Surrogate-model predictions

hexagonal ZrNi₃ (101̄0)/rocksaline MgMoN₂ (101̄0) interface by ML-predicted r2SCAN+rVV10 (remark: this method failed a lab check: work of separation) → work of separation 2.33 J/m²
WC-type MoP (101̄1)/MAX-phase V₂GaC (101̄0) interface by ML-predicted r2SCAN+rVV10 → work of separation 2.22 J/m²
rock-salt MgO (100)/anti-Ruddlesden–Popper Ca₄Bi₂O (001) interface by ML-predicted r2SCAN+rVV10 → work of separation 0.47 J/m²
PbF₂ (111) (fluorite type) covered by Rh (111) by ML-predicted r2SCAN+rVV10 (remark: this method failed a lab check: a work of adhesion's change between two substrates) → work of separation 0.92 J/m²
P63/mmc Er(0001) on I4/mcm CuAl2(110) by ML-predicted r2SCAN+rVV10 → work of separation 2.94 J/m²
rhombohedral NiS (112̄0)/tetragonal Ta₃B₂ (100) interface by ML-predicted r2SCAN+rVV10 → work of separation 3.32 J/m²
rhombohedral YOF (0001)/monoclinic PrCuS₂ (001) interface by ML-predicted r2SCAN+rVV10 → work of separation 0.45 J/m²
orthorhombic HfGeTe₄ (010)/β-ZrMo₂O₈ (001) interface by ML-predicted r2SCAN+rVV10 → work of separation 0.26 J/m²
cubic BaZrO₃ (100)/cubic K₂PtCl₆ (100) interface by ML-predicted r2SCAN+rVV10 → work of separation 0.42 J/m²
P4/mmm NbIr(110) on Cmc21 BaZnF4(110) by ML-predicted r2SCAN+rVV10 (remark: this method failed a lab check: work of separation) → work of separation 1.62 J/m²
cubic TiRu (100)/rhombohedral AgInO₂ (011̄2) interface by ML-predicted r2SCAN+rVV10 (remark: this method failed a lab check: work of separation) → work of separation 3.14 J/m²
Nb₂O₅ (100) (B-type pentoxide type) covered by CuZn (110) by ML-predicted r2SCAN+rVV10 (remark: this method failed a lab check: a work of adhesion's change between two substrates) → work of separation 0.88 J/m²
hexagonal Zn (101̄0)/cubic FeNi₃ (100) interface by ML-predicted r2SCAN+rVV10 → work of separation 3.71 J/m²
Pm-3n Nb3Te(111) on Pm-3m TiRu(100) by ML-predicted r2SCAN+rVV10 → work of separation 4.64 J/m²
tetragonal TaO₂ (110)/cubic Cs₂TeCl₆ (110) interface by ML-predicted r2SCAN+rVV10 (remark: this method failed a lab check: work of separation) → work of separation 0.61 J/m²
hexagonal TaS₂ (0001)/hexagonal Ru₂B₃ (101̄0) interface by ML-predicted r2SCAN+rVV10 → work of separation 2.04 J/m²
Pd(001) on NiSi2(111) (fluorite structure) by ML-predicted r2SCAN+rVV10 (remark: this method has passed no lab check, and failed one on pairs that react) → work of separation 4.2 J/m²
tetragonal Pt₃Ge (112)/rhombohedral NaInSe₂ (101̄4) interface by ML-predicted r2SCAN+rVV10 (remark: this method failed a lab check: work of separation) → work of separation 1.23 J/m²
Pm-3m YMg(100) on P-3m1 ZrSe2(0001) by ML-predicted r2SCAN+rVV10 (remark: this method failed a lab check: work of separation) → work of separation 2.08 J/m²
hexagonal Pt₂B (0001)/monoclinic SrBi₂O₄ (100) interface by ML-predicted r2SCAN+rVV10 (remark: this method failed a lab check: work of separation) → work of separation 0.67 J/m²
Fm-3m HfN(100) on Cmcm TiSi2(021) by ML-predicted r2SCAN+rVV10 → work of separation 2.25 J/m²
body-centered tetragonal In (110)/orthorhombic Ir₂Si (001) interface by ML-predicted r2SCAN+rVV10 → work of separation 2.6 J/m²
hexagonal Ni₃N (112̄1)/orthorhombic BaCl₂ (001) interface by ML-predicted r2SCAN+rVV10 (remark: this method failed a lab check: work of separation) → work of separation 0.73 J/m²
tetragonal Co₂B (211)/L10 NbIr (100) interface by ML-predicted r2SCAN+rVV10 → work of separation 4.55 J/m²
rhombohedral Ni₃S₂ (101̄1)/orthorhombic RuB₂ (110) interface by ML-predicted r2SCAN+rVV10 → work of separation 2.06 J/m²
hexagonal CdS (112̄0)/triclinic Ca₂V₂O₇ (100) interface by ML-predicted r2SCAN+rVV10 → work of separation 0.73 J/m²
M'-GdTaO₄ (010)/trigonal SnS₂ (0001) interface by ML-predicted r2SCAN+rVV10 → work of separation 0.23 J/m²
tetragonal YB₄ (100)/hexagonal YGa₂ (0001) interface by ML-predicted r2SCAN+rVV10 → work of separation 2.75 J/m²
Pm-3n V3Sn(110) on P-3m1 Zr5Te6(11-20) by ML-predicted r2SCAN+rVV10 → work of separation 3.27 J/m²
Fm-3m BaF2(111) on P63/mmc Li3P(10-10) by ML-predicted r2SCAN+rVV10 → work of separation 0.74 J/m²
orthorhombic NiSi (111)/marcasite-type CuSe₂ (010) interface by ML-predicted r2SCAN+rVV10 → work of separation 1.86 J/m²
La₂O₃ (0001) (A-type sesquioxide type) covered by Y (0001) by ML-predicted r2SCAN+rVV10 (remark: this method failed a lab check: a work of adhesion's change between two substrates) → work of separation 1.55 J/m²